Estimates, from a fitted model

For each compound: ML-estimated compression modulus [GPa]; ML-estimated linear thermal expansivity [10⁻⁶/K]; ML-estimated formation enthalpy [eV per atom]; ML-estimated temperature of fusion [K]; ML-estimated modulus of elasticity [GPa]
TiTa2: 151, 7.1, -0.02, 2200, 110
Dy₃CuAl₃Ge₂: 84, 13.3, -0.73, 1700, 140
Y₀.₂S₀.₈Pt₃B: 195, 8.6, -0.46, 1500, 130
Na3Cr3Ge6I4O28: 49.5, 14.9, -1.54, 1100, 75
NaAl₀.₉₄Ga₀.₀₆Ge: 38.3, 23.6, -0.28, 980, 51
Mg₀.₇₆Zn₀.₂₄O: 160, 11.7, -2.80, 2400, 270
FeN₂: 233, 8.6, 0.14, 1300, 400
La₀.₄Pr₀.₆Mo₂: 121, 7.7, 0.07, 1700, 100
AlMnO2: 177, 8.3, -2.66, 2100, 230
Hg₃OGa₆: 60, 19.0, -0.20, 490, 42
Ta₂AgC: 207, 7.0, -0.30, 2300, 200
Li₂ZnGaF₇: 66, 15.8, -2.96, 980, 80
Te2Pd0.74Au0.26: 62, 13.7, -0.24, 970, 69
Os₂B: 408, 6.2, -0.10, 2400, 440
VGa₂: 110, 13.0, -0.21, 1300, 190
Li₄SmSi: 32.8, 23.2, -0.29, 950, 47
Zn0.6Ca0.4O: 110, 9.9, -2.38, 1900, 120
Tb(CoNb)₂: 132, 9.0, -0.17, 1500, 110
CeCo₄Sb₁₂: 92, 11.3, -0.29, 1200, 140
NaGaSiSe₄: 25.2, 15.5, -0.85, 940, 32
Ni₂Mo₃C₀.₁N₀.₉: 341, 7.9, -0.24, 1800, 370
Cs₀.₉Rb₀.₁N₃: 17.5, 40.5, -0.03, 640, 19
CsLu(FeAs)₄: 59, 18.0, -0.51, 1500, 90
PN₂: 141, 6.7, -0.05, 1100, 310
TbPd₆Ge₄: 136, 14.2, -0.69, 1400, 110
As0.04Bi0.96 (R-3m): 34.8, 13.8, 0.01, 530, 37
CaFO₃V: 84, 11.5, -3.06, 1400, 90
V1.7Ru0.3Al20.2: 91, 16.5, -0.15, 1100, 130
Cu₂Pt: 188, 12.5, -0.12, 1400, 170
Ti5.032Si2.536Al0.2592Rh0.1728: 138, 10.4, -0.76, 2100, 230
Ga₀.₇Al₀.₃KO₂: 75, 13.9, -2.40, 1600, 90
Rh₀.₂Ni₀.₈: 196, 12.0, -0.02, 1600, 220